Machine-learning estimates, not calculations

Formula & Theory & Remark & Work of separation [J/m²] \\
\hline
orthorhombic PtGe$_2$(110)/TaN(10-10) [P-6m2] interface & ML-predicted r²SCAN+rVV10 & - & 1.2 \\
orthorhombic V$_2$C(111)/monoclinic InTaO$_4$(11-1) interface & ML-predicted r²SCAN+rVV10 & this method failed a lab check: work of separation & 3.1 \\
P4/mbm V3B2(100) on Fm-3m CaSe(100) & ML-predicted r²SCAN+rVV10 & this method failed a lab check: work of separation & 1.7 \\
P6/mmm AlB2(10-11) on Fm-3m Pt(100) & ML-predicted r²SCAN+rVV10 & - & 4.6 \\
cubic Pt(110)/hexagonal NiSb(10-11) interface & ML-predicted r²SCAN+rVV10 & - & 3.5 \\
cubic TiRu(100)/cubic LiGa(111) interface & ML-predicted r²SCAN+rVV10 & - & 2.9 \\
rhombohedral KHoS$_2$(0001)/tetragonal PtS(100) interface & ML-predicted r²SCAN+rVV10 & - & 0.9 \\
cubic Pd(111)/orthorhombic CsCuO(100) interface & ML-predicted r²SCAN+rVV10 & this method failed a lab check: work of separation & 1.2 \\